At the ML-r2SCAN+rVV10 level, the Tl(0001)/ML MoTe<sub>2</sub> contact shows a rigid work of separation of 0.48 J m-2.